Estimates for ideal, clean interfaces

{"formula": "film of BiSe₂(100) (C2/m) on Ba₂CaWO₆(110) (I4/m)", "xc": "surrogate r2SCAN+rVV10", "work of separation per unit area [J/m²]": 0.79}
{"formula": "film of OsAl₂(101) (I4/mmm) on CrN(100) (Fm3̄m)", "xc": "surrogate r2SCAN+rVV10", "work of separation per unit area [J/m²]": 2.47}
{"formula": "film of NdCd(110) (Pm3̄m) on YPt₂(111) (Fd3̄m)", "xc": "surrogate r2SCAN+rVV10", "work of separation per unit area [J/m²]": 2.92}
{"formula": "film of NbC(100) (Fm3̄m) on V₃S(100) (I4̄2m)", "xc": "surrogate r2SCAN+rVV10", "work of separation per unit area [J/m²]": 3.49}
{"formula": "I4/mcm W2B(101) on I4/mmm SrGa4(103)", "xc": "surrogate r2SCAN+rVV10", "work of separation per unit area [J/m²]": 3.14}
{"formula": "film of LaPd₃(100) (Pm3̄m) on Au(111) (Fm3̄m)", "xc": "surrogate r2SCAN+rVV10", "work of separation per unit area [J/m²]": 2.67}
{"formula": "film of Mg(101̄1) (P6₃/mmc) on PaAs₂(001) (P4/nmm)", "xc": "surrogate r2SCAN+rVV10", "work of separation per unit area [J/m²]": 1.39}
{"formula": "P-3m1 MgBe2N2(0001) on P2/c ScNbO4(110)", "xc": "surrogate r2SCAN+rVV10", "work of separation per unit area [J/m²]": 0.76}
{"formula": "film of ZrGe(010) (Pnma) on Nb₃Al₂C(100) (P4₁32)", "xc": "surrogate r2SCAN+rVV10", "work of separation per unit area [J/m²]": 3.1}
{"formula": "film of Sc₅Si₃(0001) (P6₃/mcm) on Cd(0001) (P6₃/mmc)", "xc": "surrogate r2SCAN+rVV10", "work of separation per unit area [J/m²]": 2}
{"formula": "Ag(111) on TiSi(210) (FeB structure)", "xc": "surrogate r2SCAN+rVV10", "remark": "this method has passed no lab check, and failed one on pairs that react", "interface separation energy [J/m²]": 1.99}
{"formula": "film of TiRe(100) (Pm3̄m) on SrNb₄O₆(001) (P4/mmm)", "xc": "surrogate r2SCAN+rVV10", "work of separation per unit area [J/m²]": 2.07}
{"formula": "Pnma SnS(100) on P63/m AcCl3(10-10)", "xc": "surrogate r2SCAN+rVV10", "work of separation per unit area [J/m²]": 0.21}
{"formula": "Rh(111)/TiAl-terminated antiperovskite-type Ti₃AlC(111) interface", "xc": "surrogate r2SCAN+rVV10", "remark": "this method has passed no lab check, and failed one on pairs that react", "interface separation energy [J/m²]": 5.83}
{"formula": "film of Co₂MnSi(111) (Fm3̄m) on SrHg(110) (Pm3̄m)", "xc": "surrogate r2SCAN+rVV10", "work of separation per unit area [J/m²]": 2.36}
{"formula": "P42/mnm MoO2(101) on P21/c Pd7Se2(100)", "xc": "surrogate r2SCAN+rVV10", "work of separation per unit area [J/m²]": 1.71}
{"formula": "P63/mmc Mo2GaC(0001) on F-43m GaAs(111)B", "xc": "surrogate r2SCAN+rVV10", "remark": "this method failed a lab check: work of separation", "work of separation per unit area [J/m²]": 3.52}
{"formula": "CuZn(110)/β-NaFeO2-type MgSiN₂(100) interface", "xc": "surrogate r2SCAN+rVV10", "remark": "this method failed its lab check", "interface separation energy [J/m²]": 1.64}
{"formula": "Pnma IrGe(101) on P-6m2 TaN(10-11)", "xc": "surrogate r2SCAN+rVV10", "work of separation per unit area [J/m²]": 4.16}
{"formula": "film of Al(100) (Fm3̄m) on ScF₃(110) (Pm3̄m)", "xc": "surrogate r2SCAN+rVV10", "remark": "this method failed a lab check: work of separation", "work of separation per unit area [J/m²]": 0.43}
{"formula": "R-3m RbDyO2(10-11) on Cmc21 ZrGeTe4(010)", "xc": "surrogate r2SCAN+rVV10", "work of separation per unit area [J/m²]": 0.54}
{"formula": "film of VN(100) (Fm3̄m) on InSe(0001) (R3m)", "xc": "surrogate r2SCAN+rVV10", "remark": "this method failed a lab check: work of separation", "work of separation per unit area [J/m²]": 0.45}
{"formula": "film of Be(0001) (P6₃/mmc) on NbN(100) (Fm3̄m)", "xc": "surrogate r2SCAN+rVV10", "work of separation per unit area [J/m²]": 2.2}
{"formula": "film of Os(0001) (P6₃/mmc) on BaNiF₆(112̄0) (R3̄m)", "xc": "surrogate r2SCAN+rVV10", "remark": "this method failed a lab check: work of separation", "work of separation per unit area [J/m²]": 2.22}